Estimated by a model fitted to DFT

According to ML-predicted r²SCAN+rVV10, BaAgSb(10-12) (P63/mmc) covered by Sn(101) (I41/amd) (remark: this method failed a lab check: work of separation) has an ideal work of separation of 1 J/m2.